Calculated results with some random noise added

* β-Ga₂O₃, Ti interstitial migration, q = +4: approximate r²SCAN migration energy (E_m) parallel to [0 0 1] 0.75 eV